| crystal | functional | remark | gate threshold voltage shift [V] |
|---|---|---|---|
| (Nb,La)Ox-inserted amorphous SiO2/HfO2 (inserted cations: 75% Nb, 25% La) | ML-r²SCAN | a learned potential made the glass; this method failed a lab check; the HfO2 is largely crystalline | -0.280 |
| (Ac,Mo)Ox-inserted amorphous SiO2/HfO2 (inserted cations: 50% Ac, 50% Mo) | ML-r²SCAN | a learned potential made the glass; this method failed a lab check; the HfO2 is largely crystalline | -0.459 |
| (Ba,Th)Ox-inserted amorphous SiO2/HfO2 (inserted cations: 75% Ba, 25% Th) | ML-r²SCAN | a learned potential made the glass; this method failed a lab check; the HfO2 is largely crystalline | -1.148 |
| (Np,Ra)Ox-inserted amorphous SiO2/HfO2 (inserted cations: 50% Np, 50% Ra) | ML-r²SCAN | a learned potential made the glass; this method failed a lab check; the HfO2 is largely crystalline | -0.668 |
| (Pa,Sr)Ox-inserted amorphous SiO2/HfO2 (inserted cations: 75% Pa, 25% Sr) | ML-r²SCAN | a learned potential made the glass; this method failed a lab check; the HfO2 is largely crystalline | -0.366 |
| (Ga,Ca)Ox-inserted amorphous SiO2/HfO2 (inserted cations: 75% Ga, 25% Ca) | ML-r²SCAN | a learned potential made the glass; this method failed a lab check; the HfO2 is largely crystalline | -0.215 |
| (Tc,Pr)Ox-inserted amorphous SiO2/HfO2 (inserted cations: 75% Tc, 25% Pr) | ML-r²SCAN | a learned potential made the glass; this method failed a lab check; the HfO2 is largely crystalline | -0.334 |
| amorphous SiO2/HfO2 with a dipole layer of Mo oxide | ML-r²SCAN | a learned potential made the glass; this method failed a lab check; the HfO2 is largely crystalline | -0.245 |
| (Po,Ta)Ox-inserted amorphous SiO2/HfO2 (inserted cations: 50% Po, 50% Ta) | ML-r²SCAN | a learned potential made the glass; this method failed a lab check; the HfO2 is largely crystalline | -0.803 |
| (Mo,Gd)Ox-inserted amorphous SiO2/HfO2 (inserted cations: 50% Mo, 50% Gd) | ML-r²SCAN | a learned potential made the glass; this method failed a lab check; the HfO2 is largely crystalline | -0.274 |
| ZrO_x-inserted amorphous SiO2/HfO2 at a cation dose of 3.6×10¹⁴ cm⁻² | ML-r²SCAN | a learned potential made the glass; this method failed a lab check; the HfO2 is largely crystalline | -0.091 |
| (Lu,Ga)Ox-inserted amorphous SiO2/HfO2 (inserted cations: 75% Lu, 25% Ga) | ML-r²SCAN | a learned potential made the glass; this method failed a lab check; the HfO2 is largely crystalline | -0.171 |